# Surrogate-model predictions for real and hypothetical materials (not first-principles results)

tetragonal MgCuAg₂F₆(112) [I4₁/amd] by ML-r2SCAN => estimated gap at face 0.8 eV
CsNa3S2 [C2/m], (010) surface by ML-r2SCAN+rVV10 => estimated gap at face 2.4 eV
tetragonal GeSe(111) [P4₂/mmc] by ML-r2SCAN => estimated gap at face 0.3 eV
orthorhombic Y₂SSe₂(001) [Immm] by ML-r2SCAN+rVV10 => estimated gap at face 1.5 eV
Sc2Te3 [Immm], (010) surface by ML-r2SCAN+rVV10 => estimated gap at face 0.2 eV
ZnHf2O5 [Pnma], (103) surface by ML-r2SCAN => estimated gap at face 3.6 eV
rhombohedral Ga₆MoO₁₂(101̄1) [R3̄] by ML-r2SCAN => estimated gap at face 2.1 eV
rhombohedral Ba₂SeS(011̄2) [R3̄m] by ML-r2SCAN+rVV10 => estimated gap at face 2.2 eV
orthorhombic La₃BO₃N₂(101) [Pnma] by ML-r2SCAN => estimated gap at face 1.4 eV
trigonal Sc₄Se₃SCl₄(112̄0) [P3m1] by ML-r2SCAN => estimated gap at face 1.7 eV
KYbO2 [I41/amd], (001) surface by ML-r2SCAN => estimated gap at face 0.6 eV
tetragonal PdAs₂(001) [P4₃2₁2] by ML-r2SCAN => estimated gap at face 0.1 eV